# Machine-learning estimates (not simulated directly)

With ML-r2SCAN meta-GGA, we obtain for a-Ge12Se38S50 (at.%) (remark: a learned potential made the glass) a static dielectric constant of 6.01.
With ML-r2SCAN meta-GGA, we obtain for the Ca4MgCd2As2 (100) surface (space group #215) a specific surface energy of 0.61 J/m^2.
With ML-r2SCAN meta-GGA, we obtain for YMgIn3SnN6 (space group #143) a hole effective mass of 1.86 m0.
With ML-r²SCAN+rVV10, we obtain for C12H20MgN2 (space group #2) a hole effective mass of 7.1 m0.
Calculations on a pair of Ga_Ge and Ge_Ga antisite defects in Ti2Ga2Ge (space group #164) (charge: 0) with ML-r2SCAN meta-GGA yield an energy required to interchange two atoms on nearby lattice sites of 0.14 eV.
With ML-r²SCAN+rVV10, we obtain for the K2Y2P2S11 (101) surface (space group #62) (from the bulk band edges) an ionization potential of 5.45 eV.
Calculations on the lanthanum(III) phosphate (114) surface (space group #88) (from the bulk band edges) with ML-r2SCAN meta-GGA yield an ionization potential of 7.42 eV.
Calculations on MnGeAs2 (space group I-42d) with ML-HSE06 hybrid DFT yield a predicted energy band gap of 1.41 eV.
Calculations on Cd17Br32 (space group #148) with ML-r²SCAN+rVV10 yield a predicted energy band gap of 1.13 eV.
With ML-r2SCAN meta-GGA, we obtain for Hf3SnO (space group Cmcm) a bulk resistivity at room temperature of 54 μΩ-cm.
With ML-HSE06 with spin–orbit coupling, we obtain for GaAs0.125P0.875/In0.6875Ga0.3125As0.0625P0.9375, strained to GaAs (110) (remark: this method failed a lab check) a conduction band lineup (In0.6875Ga0.3125As0.0625P0.9375 measured from GaAs0.125P0.875) of -0.14 eV.
Calculations on the TiS2/1L BiOI junction with ML-r²SCAN+rVV10 yield a rigid work of separation of 0.23 J/m^2.